Values estimated by a neural network for materials that may not exist.

La2NiZn3Ge4 (P-4m2, No. 115); ML-r²SCAN; ε_2 at 5 eV excluding the intraband (Drude) term 9.0
La10PdRhAu4 (Pbam, No. 55); ML-r²SCAN; ε_2 at 5 eV excluding the intraband (Drude) term 6.32
ThFe4Ga8 (I4/mmm, No. 139); ML-r²SCAN; ε_2 at 5 eV excluding the intraband (Drude) term 12.4
Y2AuPt (Cmcm); ML-r²SCAN; ε_2 at 5 eV excluding the intraband (Drude) term 6.99
YHf2Ga4 (I4/mmm); ML-r²SCAN; ε_2 at 5 eV excluding the intraband (Drude) term 11.4
BaYMg6 (Pmmm, No. 47); ML-r²SCAN; ε_2 at 5 eV excluding the intraband (Drude) term 2.59
Zr3Ta2Ge3 (P6_3/mcm, No. 193); ML-r²SCAN; ε_2 at 5 eV excluding the intraband (Drude) term 11.0
La2Ru2Ir3B4 (Fmmm, No. 69); ML-r²SCAN; ε_2 at 5 eV excluding the intraband (Drude) term 10.0
Al4Zn5Fe6Ag5 (C2221); ML-r²SCAN; ε_2 at 5 eV excluding the intraband (Drude) term 6.66
Y5Pd9P7 (Amm2); ML-r²SCAN; ε_2 at 5 eV excluding the intraband (Drude) term 7.52
MgTiAg (I4/mmm, No. 139); ML-r²SCAN; ε_2 at 5 eV excluding the intraband (Drude) term 4.14
SrMgMnGa2 (I-4m2, No. 119); ML-r²SCAN; ε_2 at 5 eV excluding the intraband (Drude) term 5.68